Source of all values: a machine-learned model estimating the named method's output, not calculations or measurements. Some random noise has been added.

Turning to interstitial N next to interstitial S in cubic BAs (F-43m), the estimated HSE Eb (energy cost of separating the pair) for neutral defects amounts to about 1.6 eV.
For P occupying one Ge site at the interface of Ge(111) with an overlayer of Be (hcp) (remark: an idealized interface), the interfacial segregation energy (energy at the preferred interface site, taking the semiconductor interior as zero) expected from estimated r²SCAN is -1.49 eV.
As for N substituting for Si adjacent to O substituting for Si in zinc-blende Si0.5Ge0.5 (alloy with ordered site occupancy), the binding energy for neutral defects (positive = bound) with estimated HSE comes out at 1.3 eV.
The estimated HSE number for the binding energy (positive if they attract) (between neutral defects) of the (Cu(Ge)–Al(i)) defect complex in quartz-type GeO2 is 6.67 eV.
In the estimated HSE description of a monovacancy with two Zn and one Be substituted in its first shell in diamond-cubic Ge (Fd-3m), the total neutral-cluster binding energy is 2.20 eV.
The entry for the gold-strontium pair (AuIn–SrIn) in ZB indium phosphide records the estimated HSE binding energy E_b for neutral pair from neutral constituents (energy released on pairing) as 0.0 eV.
